Surrogate-model predictions

## Im-3m Fe(110) on R-3m RbSmS2(0001)
ML-r²SCAN+rVV10 results
remark: this method failed a lab check: work of separation
work of separation: 0.4 J/m²

## TbHg(100) on YAg(100)
ML-r²SCAN+rVV10 results
work of separation: 2.8 J/m²

## I-43m Pd16S7(110) on Fm-3m Cu(111)
ML-r²SCAN+rVV10 results
work of separation: 2.7 J/m²

## Zr₃Te(110) on Y₂BiO₂(001)
ML-r²SCAN+rVV10 results
work of separation: 3.2 J/m²

## hexagonal silicon nitride (112̄0) on titanium nickel tin (110)
ML-r²SCAN+rVV10 results
work of separation: 2.5 J/m²

## Fm-3m ThSe(100) on Pm-3m PrHg(100)
ML-r²SCAN+rVV10 results
work of separation: 1.4 J/m²

## Si₂CN₄(100) on HgCdO₂(100)
ML-r²SCAN+rVV10 results
work of separation: 1.3 J/m²

## CuZn(110)/divanadium carbide (110) stack
ML-r²SCAN+rVV10 results
remark: this method has passed no lab check, and failed one on pairs that react
work of separation: 3.3 J/m²

## Ca₃SiO(110) on magnesium bromide (0001)
ML-r²SCAN+rVV10 results
work of separation: 0.3 J/m²

## Pd₄Se(100) on tungsten mononitride (0001)
ML-r²SCAN+rVV10 results
work of separation: 5 J/m²

## Nb₅Ge₃(110) on OsAl₂(101)
ML-r²SCAN+rVV10 results
remark: this method failed a lab check: work of separation
work of separation: 3.8 J/m²

## P-3m1 Ta2C(0001) on F-43m SiGe(110)
ML-r²SCAN+rVV10 results
remark: this method failed a lab check: work of separation
work of separation: 4 J/m²

## barium fluoride (110) on strontium metatantalate (001)
ML-r²SCAN+rVV10 results
work of separation: 0.8 J/m²

## YCo₅(101̄0) on δ-NbN(100)
ML-r²SCAN+rVV10 results
work of separation: 3.2 J/m²

## yttrium diboride (101̄1) on YAg(111)
ML-r²SCAN+rVV10 results
work of separation: 2.1 J/m²

## Pbcn W2C(010) on P63/mmc Mg(0001)
ML-r²SCAN+rVV10 results
work of separation: 3 J/m²

## cerium(001)/potassium chloride (110) stack
ML-r²SCAN+rVV10 results
remark: this method failed a lab check: a work of adhesion's change between two substrates
work of separation: 0.5 J/m²

## YZn(100) on zinc fluoride (100)
ML-r²SCAN+rVV10 results
remark: this method failed a lab check: work of separation
work of separation: 2.8 J/m²

## nickel monoaluminide (110) on nickel monoboride (111)
ML-r²SCAN+rVV10 results
work of separation: 3.4 J/m²

## Pd₅B₂(100) on SrSn₂As₂(0001)
ML-r²SCAN+rVV10 results
work of separation: 1.8 J/m²

## LaMg₂(111) on silver(100)
ML-r²SCAN+rVV10 results
work of separation: 2.1 J/m²

## FeNi₃(111) on cubic carbon(111)
ML-r²SCAN+rVV10 results
remark: this method failed a lab check: work of separation
work of separation: 5.1 J/m²

## Cmcm Zr3AlN(001) on I4/mmm Bi2O2Se(101)
ML-r²SCAN+rVV10 results
remark: this method failed a lab check: work of separation
work of separation: 2.5 J/m²

## Ta₅B₆(010) on cobalt disilicide (111)
ML-r²SCAN+rVV10 results
work of separation: 4 J/m²